Estimates from a network trained on simulations for possibly hypothetical materials:

When Hg₁₅Cd₂Be₃S₂₀ in I4/mmm is calculated with ML-r²SCAN, the lattice contribution to the thermal conductivity at room temperature (directional average, single isotope per element, r2SCAN + BTE) is 0.46 W/m·K.

We ran ML-r²SCAN on CaNiIn in P-62m and found that its B_0 is 65 GPa.

We ran ML-r2SCAN+rVV10 with HSE06 band edges on the FeSe₂(010) [Pnnm]/CuInS₂(101) [I4̄2d] interface, lattice match 2 and found that its valence band offset (FeSe₂ relative to CuInS₂) is 0.18 eV.

We ran an ML model of the study of a defect (r2SCAN, against HSE06's band edges, with one trapped carrier's self-interaction removed) on an interstitial boron atom (Bᵢ) in YScO₃ (yttrium scandate) in Ibca (remark: further charges may be stable) and found that its defect formation energy E_f (E_F at midgap, most favorable chemical potentials) is -0.11 eV.

We ran ML-r²SCAN on largely disordered NiTa on top of a-HfO₂, interfacial oxygen 2 nm⁻² (remark: a learned potential made the glass; this method failed a lab check) and found that its EWF is 4.03 eV.

We ran ML-r2SCAN+rVV10 on BiBa₂F in Cmce and found that its electron effective mass m* is 0.52 m₀.

When Al₂TeS₄ in I4/m is calculated with ML-r2SCAN+rVV10, the enthalpy of formation is -0.85 eV per atom.

When a-(Al₂O₃)₀.₃₈₉(TiO₂)₀.₆₁₁ is calculated with ML-r2SCAN+rVV10 (remark: a learned potential made the glass), the per-atom formation energy is -3.26 eV per atom.

We ran ML-r2SCAN+rVV10 on the Mo(110)/Ni₂Si(210) interface (remark: this method failed a lab check) and found that its work of interfacial separation per unit area is 4.59 J/m2.

We ran ML-DD-RSH-CAM on vanadium on the indium site in InVO₄ (indium vanadate) in I4₁/amd (remark: further charges may be stable) and found that its (+/0) donor level above the valence band is 2.34 eV.

When Ga₃PtTe in R3̄m is calculated with ML-r²SCAN, the plasma frequency ω_p is 4.25 eV.

When FeAs₄F₁₈ in P2₁/c is calculated with ML-r2SCAN+U+rVV10 (remark: without LO-TO splitting), the ω_max(Γ) is 773 cm^-1.